Q: What does ML-r²SCAN+U give for monoclinic Co8O2(TeO6)(AsO4)2 (P2_1/c)?
A: The conduction-band effective mass is 0.4 mₑ.

Task: estimate the ML-r²SCAN+rVV10 result for Si3PH9 (P21/c).
Answer: conduction-band effective mass 0.9 mₑ

Task: estimate the ML-r²SCAN, without spin-orbit coupling, over all directions result for hexagonal LaAlCO (P6_3mc).
Answer: conduction-band effective mass 0.5 mₑ

Q: What does ML-r²SCAN+rVV10 give for orthorhombic Rb2Ag2SeS (Amm2)?
A: The conduction-band effective mass is 0.4 mₑ.